formula, space group, theory, m_e* [mₑ]
orthorhombic ordered Rb2TlBr1.5Cl1.5, Pcca, ML-r2SCAN+rVV10, 0.84